ordered GaSb0.125P0.875 (F-43m, cubic), neutral phosphorus monovacancy (V(P)), μ_P at the P-rich limit
functional: ML-r²SCAN
change in total magnetic moment: 0.95 Bohr magnetons